A fitted model's guesses for materials that may not exist.

Q: What does ML-DFT-r2SCAN give for YMg$_{2}$Ta$_{7}$Zn$_{2}$Ag$_{4}$ (P-4m2, tetragonal)?
A: The bulk modulus is 122 GPa.

Q: What does ML-DFT-r2SCAN give for amorphous B60Si40 oxynitride with 29% N (remark: a learned potential made the glass)?
A: The static dielectric constant is 4.24.